Machine-learning estimates, not calculations

Within ML-r2SCAN+rVV10, Rh(001) on MgB2(10−11) (aluminium diboride structure) (remark: this method has passed no lab check, and failed one on pairs that react) is found to have a work of separation of 4.47 J/m^2.

zinc oxide (0001)A [P6₃mc]/YNiSb(110) [F4̄3m] was studied in ML-r2SCAN+rVV10, where its work of separation equals 2.43 J/m^2.

Within ML-r2SCAN+rVV10, tantalum disilicide (0001) [P6₄22]/copper(111) [Fm3̄m] is found to have a work of separation of 3.59 J/m^2.

Within ML-r2SCAN+rVV10, TmAu(100) [Pm3̄m]/yttrium sesquicarbide (110) [I4̄3d] is found to have a work of separation of 2.64 J/m^2.

ditungsten boride (101) [I4/mcm]/MnIr(112) [P4/mmm] was studied in ML-r2SCAN+rVV10, where its work of separation equals 4.77 J/m^2.

HfSiS(001) [P4/nmm]/niobium nitride (100) [Fm3̄m] was studied in ML-r2SCAN+rVV10, where its work of separation equals 1.11 J/m^2.

Fd-3m ScNi2(110) on R-3m PdCoO2(0001) was studied in ML-r2SCAN+rVV10, where its work of separation equals 5.13 J/m^2.

P-3m1 Sc2C(0001) on P2/c ZnWO4(110) was studied in ML-r2SCAN+rVV10 (remark: this method failed a lab check: work of separation), where its work of separation equals 3.2 J/m^2.

Within ML-r2SCAN+rVV10, La₂BiO₂(103) [I4/mmm]/beryllium carbide (111) [Fm3̄m] (remark: this method failed a lab check: work of separation) is found to have a work of separation of 0.92 J/m^2.

Within ML-r2SCAN+rVV10, gallium(100) [Cmce]/titanium digermanide (010) [Fddd] is found to have a work of separation of 1.66 J/m^2.

P63/mmc Re(0001) on P6/mmm NdGa2(0001) was studied in ML-r2SCAN+rVV10, where its work of separation equals 3.62 J/m^2.

palladium monosilicide (011) [Pnma]/copper monotelluride (001) [Pmmn] was studied in ML-r2SCAN+rVV10, where its work of separation equals 0.61 J/m^2.